Estimates, from a fitted model

# ML-estimated lattice thermal conductivity κ_L [W/(m K)]; ML-estimated Young modulus [gigapascals]
YbAu4.1Al8Si0.9 2.7 123
EuIn1.6Ga0.4As2 2.0 75
La0.75Ce0.25Fe1.8As2 3.0 128
cubic Tm0.24Dy0.76Al2 (Fd-3m) 4.8 139
Cd4AsO4 2.2 74
FeAs2Pt 3.4 170
Ca3AlSb3 1.4 60
Bi4PbTi7 2.7 106
TiCoAs 15 242
Pd3Ru0.81P0.19 3.6 194
Al2PN 41 185
Sb6RuRh 2.4 128
Sr0.94Fe4Bi9.664Sb2.416 0.9 67
NaMgBi0.9As0.1 1.5 40.1
AsS3Si 3.2 24.7
HfCu2As2 3.1 119
MgSi(NiSb)2 3.7 126
Gd0.85Ni3.84Ta0.16Sb12 1.8 115
SrSbPt0.96Au0.04 2.0 79
orthorhombic Ir4Se3 (Pnnm) 9 170
AgSe 0.62 29.9
SmAgCu4 2.5 107
NdInAs2 2.8 92
Ce5(SiSb)2 2.2 81
ScGeBi3Te7 0.55 51
Ba0.92Fe4Ga0.7Sb11.34 1.6 124
EuCo1.92Ni0.08P2 8 137
PrTeSe 2.2 81
CuIn0.43Al0.57Te2 4.2 57
AgCdInSe3 0.8 38.6
CdZn2Sb2 0.9 46.5
Cu2MgSnTe4 2.8 47.7